{"compound": "HgAs2", "space_group": "P4_32_12", "system": "substitutional silicon on the arsenic site (SiAs)", "method": "ML-r2SCAN with HSE06 band edges", "remark": "further charges may be stable", "acceptor ionization energy (0/−) [eV]": 0.11}
{"compound": "gallium monoarsenide", "space_group": "F-43m", "system": "arsenic self-interstitial (As_i)", "method": "ML-r2SCAN with HSE06 band edges", "remark": "further charges may be stable", "acceptor ionization energy (0/−) [eV]": 0.95}
{"compound": "Sr3GaN3", "space_group": "P6_3/m", "system": "substitutional palladium on the gallium site (PdGa)", "method": "ML-r2SCAN with HSE06 band edges", "remark": "further charges may be stable", "acceptor ionization energy (0/−) [eV]": 1.37}
{"compound": "Ge(TeO3)2", "space_group": "P2_1/c", "system": "substitutional aluminum on the germanium site (AlGe)", "method": "ML-HSE06", "remark": "further charges may be stable", "acceptor ionization energy (0/−) [eV]": 0.76}